Machine-learning estimates, not calculations

{"compound": "ZB InP", "system": "N on the P site beside Li in place of one In atom", "method": "ML-HSE06", "remark": "shallow levels aren't counted", "transition level below conduction band (-1/-2) [eV]": 0.96}